# Estimates from a network trained on simulations (not first-principles results)

We ran ML-DFT-r2SCAN on LaYBPd6 (space group P-3m1) and found that its plasma frequency is 3.50 eV.
When Ti5RhCu2 (space group I4/mmm, no. 139) is calculated with ML-DFT-r2SCAN, the plasma frequency is 3.13 eV.
We ran ML-DFT-r2SCAN on La5Nb3 (space group Cmmm) and found that its plasma frequency is 3.19 eV.
We ran ML-DFT-r2SCAN on YHf3As4 (space group Pmn21) and found that its plasma frequency is 3.03 eV.
When Mg3ScCo4Ru4 (space group P3m1, no. 156) is calculated with ML-DFT-r2SCAN, the plasma frequency is 3.12 eV.
We ran ML-DFT-r2SCAN on Sr2NiFe3Cr4 (space group P-4m2, no. 115) and found that its plasma frequency is 2.20 eV.
We ran ML-r2SCAN+rVV10 on La6YbAlPSe8 (space group Pmmm, no. 47) and found that its plasma frequency is 1.64 eV.
We ran ML-DFT-r2SCAN on Sc5As4Se (space group Immm) and found that its plasma frequency is 3.38 eV.
When Sc3Pd7Si4 (space group P4/mmm) is calculated with ML-DFT-r2SCAN, the plasma frequency is 2.91 eV.
We ran ML-DFT-r2SCAN on La2Ir3TeZn4 (space group P-4m2) and found that its plasma frequency is 3.37 eV.
We ran ML-DFT-r2SCAN on GaPt2Zn4 (space group P42/mnm, no. 136) and found that its plasma frequency is 5.98 eV.
When Zr5As3Li (space group P63/mcm, no. 193) is calculated with an ML model of the bands' velocities (r2SCAN, with PBEsol's spin-orbit correction), the plasma energy in r2SCAN is 2.62 eV.
We ran ML-DFT-r2SCAN on HoHfGa6 (space group P4/mmm, no. 123) and found that its plasma frequency is 6.11 eV.
We ran ML-DFT-r2SCAN on Ta4WC4 (space group I4/m, no. 87) and found that its plasma frequency is 4.15 eV.
When Ba3Ag4Ga4 (space group I-43m, no. 217) is calculated with ML-DFT-r2SCAN, the plasma frequency is 2.60 eV.
We ran ML-DFT-r2SCAN on MgRh3Al2 (space group P4/mmm, no. 123) and found that its plasma frequency is 5.16 eV.
When La2MgCo9 (space group R-3m, no. 166) is calculated with ML-DFT-r2SCAN, the plasma frequency is 2.87 eV.
When Ru2IrGa3 (space group P4/mmm, no. 123) is calculated with ML-DFT-r2SCAN, the plasma energy in r2SCAN is 6.45 eV.
We ran ML-DFT-r2SCAN on Sc12CoNi8Ir3 (space group R3m, no. 160) and found that its plasma frequency is 3.44 eV.
When Ca7Zn4Ni5Ge9 (space group Cmmm, no. 65) is calculated with ML-DFT-r2SCAN, the plasma frequency is 3.38 eV.
When BaRhCu2 (space group P-6m2, no. 187) is calculated with ML-DFT-r2SCAN, the plasma frequency is 3.99 eV.
We ran ML-DFT-r2SCAN on Ba2CaPdO6 (space group Fm-3m, no. 225) and found that its plasma frequency is 1.46 eV.
We ran ML-DFT-r2SCAN on Tm2Ti2AlCoC2 (space group P-6m2, no. 187) and found that its plasma frequency is 2.47 eV.
We ran ML-DFT-r2SCAN on Al21Ga3Cu8 (space group Pm-3m, no. 221) and found that its plasma frequency is 4.79 eV.
We ran ML-DFT-r2SCAN on MgAl (space group P212121, no. 19) and found that its plasma frequency is 5.10 eV.
When CaScSeS (space group R3m, no. 160) is calculated with ML-r2SCAN+rVV10, the plasma frequency is 3.69 eV.
When Hf3Si4Se (space group Pnna, no. 52) is calculated with ML-DFT-r2SCAN, the plasma frequency is 3.14 eV.
We ran ML-r2SCAN+rVV10, from the Fermi surface on As2Te (space group P-3m1) and found that its mean plasma frequency is 5.44 eV.
We ran ML-DFT-r2SCAN on Sc2RhIn10 (space group I4/mmm, no. 139) and found that its plasma frequency is 3.76 eV.
We ran ML-DFT-r2SCAN on Ba6MgGa (space group I4/mmm, no. 139) and found that its plasma frequency is 1.94 eV.
We ran ML-DFT-r2SCAN on RhPtCu3 (space group C2/m, no. 12) and found that its plasma frequency is 4.16 eV.
We ran ML-DFT-r2SCAN on TiCo2Be (space group Fm-3m, no. 225) and found that its plasma frequency is 3.22 eV.